crystal & symmetry & system & method & remark & result \\
\hline
MgTe₂O₅ (001)/MgV₂O₆ (001) interface & - & - & ML-r2SCAN+rVV10 with HSE06 band edges & - & E_v(MgTe₂O₅) - E_v(MgV₂O₆) 1.96 eV \\
monolayer MoSSe (S side down) on Pb(100) & - & - & ML-r2SCAN+rVV10 with HSE06 band edges & this method failed a lab check & n-type Schottky barrier 0.27 eV \\
monolayer GeS on NbC(100) & - & - & ML-r2SCAN+rVV10 & - & work of adhesion W_adh for rigid separation 0.83 J m-2 \\
HgCd2Te2Se & Cmc21 & Br on Te's site & ML-r2SCAN+rVV10 with HSE06 band edges & further charges may be stable & acceptor ionization energy (0/1−) 1.14 eV \\
melt-quenched amorphous Ca₀.₅₃Si₀.₄₇O₀.₆₆N₀.₅₄ & - & - & ML-r2SCAN with HSE06's shift & a learned potential made the glass; this method failed a lab check & predicted optical band gap (Tauc) 4.46 eV \\
BaSr(SeO4)2 & R-3 & - & ML-DFT (r2SCAN) & - & ε(0) 9.7 \\
Ni₄Pt₁₅Cu & P4/mmm, #123 & - & ML-DFT (r2SCAN) & - & predicted VBM–CBM gap 0.00 eV \\
ZnSnAsP & Cc, #9 & interchange of one P atom and one As atom, charge: 0 & ML-r2SCAN+rVV10 & - & E_f (close antisite pair) 0.06 eV \\
SrEr₂O₄ & Pnma, #62 & - & ML-r2SCAN+rVV10 & - & electron effective mass m* 0.71 mₑ \\
Rh (111) on corundum-type Al₂O₃ (112̄0) & - & - & ML-r2SCAN+rVV10 with HSE06 band edges & - & n-type Schottky barrier 3.72 eV \\
Ga₄SiO₈ & C2/m, #12 & O-site C & ML-r2SCAN with HSE06 band edges & further charges may be stable & acceptor ionization energy (0/1−) 2.71 eV \\
Pt₃Sn (111)–HfSe₂ monolayer interface & - & - & ML-r2SCAN+rVV10 with HSE06 band edges & this method failed a lab check & n-type Schottky barrier 0.32 eV \\
Ge2As2SeS & P21/c & - & ML-hybrid DFT (HSE06) & - & predicted VBM–CBM gap 1.59 eV \\
Ca₃Si₂As₄(101̄) surface & P2₁/c, #14 & from the bulk band edges & ML-hybrid DFT (HSE06) & - & valence band maximum below the vacuum level 4.46 eV \\
NaMnRhO₄ & P4₁22, #91 & - & ML-r2SCAN+U & - & predicted VBM–CBM gap 1.27 eV \\
Nd₃Pt₈Ga₃ & C2/m, #12 & - & ML-DFT (r2SCAN) & 4f levels left out & predicted VBM–CBM gap 0.00 eV \\
K2Li4YScUS8 & C2/m & - & ML-r2SCAN+rVV10 & - & E_form -1.86 eV per atom \\
melt-quenched amorphous Sb₄₉Te₄₄Se₇ & - & - & ML-r2SCAN+rVV10 & a learned potential made the glass & material density 5.86 g/cc \\
strontium orthovanadate & C2/m, #12 & - & ML-r2SCAN+rVV10, quasi-harmonic to first order & - & direction-averaged linear expansion coefficient α_L(300 K) computed with the r2SCAN functional 12.3 ppm/°C \\
Sr₄In₁₅Si₂Rh₂Au₁₁ & P4̄m2, #115 & - & ML-DFT (r2SCAN) & - & E_form -0.48 eV per atom \\
Be2O(SO4) & P-421c & C on O's site & ML-hybrid DFT (HSE06) & further charges may be stable & (1+/0) charge transition level above the VBM 3.07 eV \\
ScMoO₄F(001) surface & P4/nmm, #129 & - & ML-DFT (r2SCAN) & - & surface energy γ 0.37 J m-2 \\
melt-quenched amorphous 55.5MgO-39.8SiO₂-4.7Al₂O₃ (mol%) & - & - & an ML model of a learned potential & - & mass density ρ_m 2.71 g/cc \\
amorphous Si51Ga6S30Te13 & - & - & an ML model of a learned potential & - & mass density ρ_m 3.02 g/cc \\
RhGeSi₃As₃ & R3m, #160 & - & ML-hybrid DFT (HSE06) & - & predicted VBM–CBM gap 0.40 eV \\
Al7C3N3 & P63mc & - & ML-DFT (r2SCAN) & - & average linear thermal expansion coefficient at 300 K 4.6 ppm/°C \\
Ti₂IrZn(011) surface & Cmcm, #63 & - & ML-DFT (r2SCAN) & - & work function 3.89 eV \\
melt-quenched amorphous Ge₀.₅₇B₀.₄₃O₀.₆₁₄N₀.₇₈₁ & - & - & ML-DFT (r2SCAN) & a learned potential made the glass & ε(0) 7.6 \\
bilayer NbRuS4 & - & - & ML-r2SCAN+rVV10 & this method failed a lab check & interfacial work of separation 0.373 J m-2 \\
Au5Rh & R32 & - & ML-DFT (r2SCAN) & - & electron-phonon resistivity at 300 K 11.5 uOhm cm \\
junction between AlAs and In₀.₆₈₇₅Ga₀.₃₁₂₅P (substrate: GaAs(110)) & - & - & ML-HSE06 + spin-orbit coupling & this method failed a lab check & E_v(AlAs) - E_v(In₀.₆₈₇₅Ga₀.₃₁₂₅P) -0.19 eV \\
Tl/a-Al₂O₃, interfacial oxygen 2 nm⁻² & - & - & ML-DFT (r2SCAN) & a learned potential made the glass; this method failed a lab check & gate electrode EWF 4.45 eV \\